Machine-learned estimates follow: all values approximate what the named method would give, and none is a calculation or measurement. Some random noise has been added.

ML-predicted HSE06 neutral complex binding energy for Mo at a site normally held by Si paired with Sr on the Si sublattice at nearest-neighbour distance in Si: 2.4 eV.
The entry for interstitial Sc and the Ag-on-Si substitution in adjacent positions in the silicon lattice records the ML-predicted HSE06 pair binding energy (neutral charge states, negative if unbound) as 2.1 eV.
Next is a defect pair in SiGe, ordered as zinc blende (the real alloy is random) with the S-on-Ge substitution next to an extra O atom between lattice sites (remark: all defects neutral), where ML-predicted HSE06 puts the pair binding energy at 1.6 eV.
For Ge with the Ti interstitial sitting right next to a single Zn interstitial, we find the ML-predicted HSE06 binding energy (neutral pair relative to its separate neutral parts, positive if bound) to be 1.1 eV.
What does ML-predicted HSE06 give for the full dissociation energy (cost of separating the cluster into a vacancy and individual dopants, all neutral) of the SbN2V cluster in Si? 6.34 eV.
